Neural-network predictions:

Q: What does ML-r2SCAN+rVV10 shifted to the HSE06 gap give for RbH2SBr (space group Pmma)?
A: The direct absorption onset at α = 1 μm⁻¹ is 5.34 eV.

Q: What does ML-r2SCAN+rVV10 and r2SCAN give for Ba₂MgSbAs (space group Cmc2₁, #36)?
A: The maximum clamped-film piezoelectric constant e31,f is 0.58 C m⁻².

Task: estimate the ML-DFT (r2SCAN) result for TaTiZn₆Ni₄Ir₂ (space group P321, #150).
Answer: imaginary dielectric function ε2 (interband only) at 1 eV 37.1

Task: estimate the ML-DFT (r2SCAN) result for Mn₉GaBi₂ (space group P4/mmm, #123).
Answer: Young's modulus (Y) 85 GPa

Task: estimate the ML-DFT (r2SCAN) result for Sc2MnIn (space group P4/mmm).
Answer: lowest unscreened intraband plasma energy over electric-field directions 3.43 eV

Task: estimate the ML-DFT (r2SCAN) result for Hf₂Au₄Si (space group C2/m, #12).
Answer: DOS(EF) (with SOC) 0.342 per eV per atom

Q: What does ML-r2SCAN+rVV10 with HSE06 band edges give for a film of orthorhombic CaZrO₃(100) on orthorhombic CsS(010)?
A: The CBO (CaZrO₃ relative to CsS) is 0.87 eV.

Task: estimate the ML-DFT (r2SCAN) result for InCoSnPt₃Rh₈ (space group Pnma, #62).
Answer: imaginary dielectric function ε2 (interband only) at 0.75 eV 95